ML estimates for materials that may not exist (not first-principles results)

When the neutral point defect Vac_C in La4C7 in P2_1/c (C-rich) is calculated with ML-r2SCAN, the formation energy E_f is 0.85 eV.

We ran ML-r2SCAN+rVV10 on glassy (La2O3)0.439(ZrO2)0.201(WO3)0.201(HfO2)0.158 (remark: a learned potential made the glass) and found that its formation energy per atom (E_form) is -3.51 eV atom⁻¹.

We ran ML-r2SCAN+rVV10 on the TlBr3 (10-10) surface in P-3c1 and found that its ionization energy is 7.45 eV.

When TaNb5WTi in Pmm2 is calculated with ML-r2SCAN, the shear modulus is 41.8 GPa.

We ran ML-r2SCAN on Y3Sc3Ga2Pd3Rh9 in C2/m and found that its bulk modulus K is 153 GPa.

We ran ML-r2SCAN+rVV10 on 1L ZrS3 on a HfN(100) electrode and found that its unrelaxed interfacial cleavage energy is 3.63 J/m².

We ran ML-r2SCAN on BaNi2Sb2 in C2/m and found that its resistivity ρ at 300 K is 34.2 uOhm cm.

When In3Si2S8Cl in P4bm is calculated with ML-r2SCAN, the static dielectric constant κ is 8.3.

When Ba2Nd2Co4O11 in P2/m is calculated with ML-r2SCAN+U+rVV10, the E_form is -2.32 eV atom⁻¹.

We ran ML-r2SCAN on a dilute Mn impurity in Cu and found that its solution energy relative to the elemental solute is 0.16 eV.

When ordered KBr0.625Cl0.375 in R-3m is calculated with ML-r2SCAN+rVV10, the effective mass of a hole (m*_h) is 3.5 m_0.

When NaBiScSbO6 in P2_1 (temperature: 300) is calculated with ML-r2SCAN, the isotopically pure average lattice thermal conductivity at room temperature (r2SCAN, BTE) is 2.31 W m-1 K-1.

We ran ML-r2SCAN on the a-SiO2/a-HfO2 interface with La–Zr oxide interlayer (cation ratio 50:50, total cation dose 10.9×10¹⁴ cm⁻²) (remark: a learned potential made the glass; this method failed a lab check; the HfO2 is largely crystalline) and found that its ΔVt is -0.400 V.

When a rhombohedral Bi2Te2S(0001)/cubic GaAs(110) heterostructure, fit 3 is calculated with ML-r2SCAN+rVV10 with HSE06 band edges, the valence band offset (Bi2Te2S relative to GaAs) is -0.36 eV.

We ran ML-r2SCAN on a dilute Si impurity in Nb and found that its solution energy relative to the elemental solute is -1.10 eV.

We ran ML-r2SCAN with HSE06's shift on glassy (La2O3)0.327(HfO2)0.639(Nb2O5)0.034 (remark: a learned potential made the glass; this method failed a lab check) and found that its predicted band gap energy by the Tauc method is 4.93 eV.